compound  method  remark  ideal work of separation (W_sep) [J m-2]
ScPt3(110)/LiF(100) interface  ML-r2SCAN+rVV10  this method failed a lab check  0.67
LaMg3(100)/δ-NbN(100) interface  ML-r2SCAN+rVV10  this method failed a lab check  1.83
P-3m1 Ba3MgNb2O9(11-20) on I4/mmm Ba2PbO4(001)  ML-r2SCAN+rVV10  this method failed a lab check  0.88
Na(110)/MgO(100) interface  ML-r2SCAN+rVV10  this method failed a lab check  0.29
TaN(10-10) (P-62m)/WC(10-10) interface  ML-r2SCAN+rVV10  this method failed a lab check  4.47
CaF2(110)/Cu3Au(100) interface, lattice match 2  ML-r2SCAN+rVV10  this method failed a lab check  0.77
P42/mnm GeO2(100) on C2/m Ga2O3(100)  ML-r2SCAN+rVV10  this method failed a lab check  0.72
Fd-3m La2Zr2O7(110) on P4/mmm Ca3AlN3(100)  ML-r2SCAN+rVV10  this method failed a lab check  1.25
BiOF(001)/In4Te3(010) interface  ML-r2SCAN+rVV10  this method failed a lab check  0.22
Pm-3m YMg(100) on I4/mmm Ba3In2O6(001)  ML-r2SCAN+rVV10  this method failed a lab check  2.49
I4/mmm In(101) on P63/mcm Hf5Ge3(0001)  ML-r2SCAN+rVV10  this method failed a lab check  2.60
ScSe(100)/PbSe(100) interface  ML-r2SCAN+rVV10  this method failed a lab check  0.74
LiNbO3(11-20)/Si(100) interface, lattice match 3  ML-r2SCAN+rVV10  this method failed a lab check  1.49
As(0001)/ZnO(11-20) interface  ML-r2SCAN+rVV10  this method failed a lab check  0.57
TiC(100)/rhombohedral Ga2O3(0001) interface  ML-r2SCAN+rVV10  this method failed a lab check  1.18
Li2Te(110)/BaO(100) interface  ML-r2SCAN+rVV10  this method failed a lab check  0.55
RbTbSe2(0001)/Cs2SnCl6(100) interface  ML-r2SCAN+rVV10  this method failed a lab check  0.34
TmMg(100)/MgF2(100) interface  ML-r2SCAN+rVV10  this method failed a lab check  0.96
monoclinic MoO2(10-1)/InSbS3(001) interface  ML-r2SCAN+rVV10  this method failed a lab check  0.38
RbCaF3(100)/c-BN(110) interface  ML-r2SCAN+rVV10  this method failed a lab check  0.87
SrTiO3(110)/ThO2(110) interface  ML-r2SCAN+rVV10  this method failed a lab check  1.27
Ni3N(10-11)/TiB2(10-12) interface  ML-r2SCAN+rVV10  this method failed a lab check  5.11
Ba3As2O8(0001)/CaMg2N2(0001) interface  ML-r2SCAN+rVV10  this method failed a lab check  0.55
MgWO4(11-1)/CdZnTe2(100) [zincblende (110)] interface, lattice match 2  ML-r2SCAN+rVV10  this method failed a lab check  0.27